Values estimated by a neural network for possibly hypothetical materials (not calculations).

[ML-r2SCAN+rVV10] monolayer α-In2Se3 (tetrahedral In down) on Ni(111): unrelaxed W_sep = 1.28 J/m²
[ML-r2SCAN+rVV10 with HSE06 band edges] Pbcn W2C(010) on Pm-3m CsCl(110) (remark: this method failed a lab check): n-type barrier height = 1.88 eV
[ML-r²SCAN] LuSn on amorphous HfO2 with 2 O/nm² between them (remark: a learned potential made the glass): rigid work of separation = 3.37 J/m²
[ML-r2SCAN+rVV10 with HSE06 band edges] interface between CuZn(110) and spinel-type MgAl2O4(001): n-type barrier height = 3.49 eV
[ML-r2SCAN+rVV10] a-Zr82H11C7 (2.171 g/cc) (remark: a learned potential made the glass): formation energy relative to the pure elements = -0.06 eV atom⁻¹
[ML-r²SCAN] In3GeTe3Se3 (Cc, no. 9): high-frequency dielectric constant = 7.91
[ML-r2SCAN with hybrid band edges] amorphous Hf0.8Ge0.2N2 on 4H-SiC (remark: a learned potential made the glass; this method failed a lab check): conduction band offset (Hf0.8Ge0.2N2 minus 4H-SiC) = -0.35 eV
[ML-r2SCAN+rVV10 with HSE06 band edges] C2/m Ga2O3(100) on P43212 ZnP2(001): hole barrier from Ga2O3 into ZnP2 = -2.79 eV
[ML-r²SCAN] Mn3O (P6322, no. 182): room-temperature resistivity = 71 uOhm cm
[an ML model of a dielectric-dependent hybrid + spin-orbit coupling] junction between β-Al0.5In0.25Ga1.25O3 and β-AlxIn1−xGaO3 (x = 0.75) (substrate: β-Al0.75In0.5Ga0.75O3(−201)) (remark: this method failed a lab check): electron barrier from β-Al0.5In0.25Ga1.25O3 into β-Al0.75In0.25GaO3 = 0.23 eV
[ML-r²SCAN] Tc2Os3C(10-10) surface (P-3m1, no. 164): surface energy σ = 3.35 J/m²
[ML-r²SCAN] Ru (P63/mmc), dilute Pt solute: heat of solution ΔH_sol from the pure element = 0.10 eV
[ML-r2SCAN+rVV10 with HSE06 band edges] KTe4 (P21/c, no. 14), Te-on-K antisite (Te_K), in the growth environment that most promotes this defect (remark: further charges may be stable): defect formation energy E^f for a mid-gap Fermi level = 0.64 eV
[ML-HSE06 + spin-orbit coupling] junction between MgS and AlAs1−xPx (x = 0.625) (substrate: GaAs(001)) (remark: this method failed a lab check): electron barrier from MgS into AlAs0.375P0.625 = -0.51 eV
[ML-r²SCAN] F impurity in Cu at T = 500 K: grain-boundary segregation free energy ΔG_seg = -0.97 eV
[ML-HSE06] Ti(SeO3)2 (P21/c, no. 14), interstitial Li atom (Li_i) (remark: further charges may be stable): (+/0) donor level above the valence band = 3.50 eV